formula; method; remark; result
AlAs₁₋ₓPₓ (x = 0.375)/AlP heterojunction (substrate: In₀.₀₆₂₅Ga₀.₉₃₇₅P(001)); ML-HSE06 + SOC; this method failed a lab check; valence-band offset (AlAs₀.₆₂₅P₀.₃₇₅ minus AlP) 0.5 eV
InₓAl₁₋ₓSb (x = 0.0625)/In₀.₆₈₇₅Al₀.₁₂₅Ga₀.₁₈₇₅As heterojunction (substrate: InP(001)); ML-HSE06 + SOC; this method failed a lab check; valence-band offset (In₀.₀₆₂₅Al₀.₉₃₇₅Sb minus In₀.₆₈₇₅Al₀.₁₂₅Ga₀.₁₈₇₅As) 0.5 eV
In₀.₃₁₂₅Ga₀.₆₈₇₅As₀.₁₂₅Sb₀.₈₇₅/GaSb heterojunction (substrate: InP(001)); ML-HSE06 + SOC; this method failed a lab check; valence-band offset (In₀.₃₁₂₅Ga₀.₆₈₇₅As₀.₁₂₅Sb₀.₈₇₅ minus GaSb) 0.0 eV
In0.9375Ga0.0625As0.25P0.75/In0.625Ga0.375P on GaSb(001); ML-HSE06 + SOC; this method failed a lab check; valence-band offset (In₀.₉₃₇₅Ga₀.₀₆₂₅As₀.₂₅P₀.₇₅ minus In₀.₆₂₅Ga₀.₃₇₅P) -0.1 eV
InAs₁₋ₓPₓ (x = 0.4375)/InₓGa₁₋ₓAs (x = 0.8125) heterojunction (substrate: InP(110)); ML-HSE06 + SOC; this method failed a lab check; valence-band offset (InAs₀.₅₆₂₅P₀.₄₃₇₅ minus In₀.₈₁₂₅Ga₀.₁₈₇₅As) -0.2 eV
Si0.5625Ge0.4375/In0.375Al0.625P on GaAs(001); ML-HSE06 + SOC; this method failed a lab check; valence-band offset (Si₀.₅₆₂₅Ge₀.₄₃₇₅ minus In₀.₃₇₅Al₀.₆₂₅P) 0.9 eV
ZnₓCd₁₋ₓSe (x = 0.4375)/In₀.₂₅Al₀.₇₅As₀.₃₇₅Sb₀.₆₂₅ heterojunction (substrate: InP(001)); ML-HSE06 + SOC; this method failed a lab check; valence-band offset (Zn₀.₄₃₇₅Cd₀.₅₆₂₅Se minus In₀.₂₅Al₀.₇₅As₀.₃₇₅Sb₀.₆₂₅) -1.2 eV
In₀.₆₂₅Ga₀.₃₇₅As₀.₈₁₂₅P₀.₁₈₇₅/InAs heterojunction (substrate: InAs(110)); ML-HSE06 + SOC; this method failed a lab check; valence-band offset (In₀.₆₂₅Ga₀.₃₇₅As₀.₈₁₂₅P₀.₁₈₇₅ minus InAs) 0.1 eV
InAs₁₋ₓSbₓ (x = 0.0625)/AlₓGa₁₋ₓSb (x = 0.5625) heterojunction (substrate: InAs(001)); ML-HSE06 + SOC; this method failed a lab check; valence-band offset (InAs₀.₉₃₇₅Sb₀.₀₆₂₅ minus Al₀.₅₆₂₅Ga₀.₄₃₇₅Sb) -0.3 eV
In₀.₁₂₅Al₀.₅₆₂₅Ga₀.₃₁₂₅Sb/InₓAl₁₋ₓP (x = 0.875) heterojunction (substrate: GaP(001)); ML-HSE06 + SOC; this method failed a lab check; valence-band offset (In₀.₁₂₅Al₀.₅₆₂₅Ga₀.₃₁₂₅Sb minus In₀.₈₇₅Al₀.₁₂₅P) 1.4 eV
In₀.₅₆₂₅Al₀.₄₃₇₅As₀.₈₇₅Sb₀.₁₂₅/In₀.₉₃₇₅Al₀.₀₆₂₅As₀.₆₈₇₅P₀.₃₁₂₅ heterojunction (substrate: InP(110)); ML-HSE06 + SOC; this method failed a lab check; valence-band offset (In₀.₅₆₂₅Al₀.₄₃₇₅As₀.₈₇₅Sb₀.₁₂₅ minus In₀.₉₃₇₅Al₀.₀₆₂₅As₀.₆₈₇₅P₀.₃₁₂₅) 0.0 eV
Al0.1875Ga0.8125As/In0.75Ga0.25P on InP(001); ML-HSE06 + SOC; this method failed a lab check; valence-band offset (Al₀.₁₈₇₅Ga₀.₈₁₂₅As minus In₀.₇₅Ga₀.₂₅P) 0.4 eV
In₀.₁₂₅Al₀.₀₆₂₅Ga₀.₈₁₂₅As₀.₁₂₅Sb₀.₈₇₅/AlₓGa₁₋ₓSb (x = 0.75) heterojunction (substrate: InP₀.₈₁₂₅Sb₀.₁₈₇₅(110)); ML-HSE06 + SOC; this method failed a lab check; valence-band offset (In₀.₁₂₅Al₀.₀₆₂₅Ga₀.₈₁₂₅As₀.₁₂₅Sb₀.₈₇₅ minus Al₀.₇₅Ga₀.₂₅Sb) 0.2 eV
AlₓGa₁₋ₓN (x = 0.625)/In₀.₁₈₇₅Al₀.₆₈₇₅Ga₀.₁₂₅N heterojunction (substrate: AlN(0001)); ML-HSE06 + SOC; this method failed a lab check; valence-band offset (Al₀.₆₂₅Ga₀.₃₇₅N minus In₀.₁₈₇₅Al₀.₆₈₇₅Ga₀.₁₂₅N) -0.3 eV
AlAs₁₋ₓSbₓ (x = 0.4375)/InₓAl₁₋ₓAs (x = 0.5625) heterojunction (substrate: In₀.₂₅Ga₀.₇₅As(001)); ML-HSE06 + SOC; this method failed a lab check; valence-band offset (AlAs₀.₅₆₂₅Sb₀.₄₃₇₅ minus In₀.₅₆₂₅Al₀.₄₃₇₅As) 0.2 eV
GaAs/ZnS0.25Se0.75 on GaAs(001); ML-HSE06 + SOC; this method failed a lab check; valence-band offset (GaAs minus ZnS₀.₂₅Se₀.₇₅) 1.0 eV